Estimated by a model fitted to DFT

We ran surrogate r2SCAN on interstitial indium diffusion in SiC (P63mc) (4H, charge -1) and found that its migration barrier is 1.93 eV.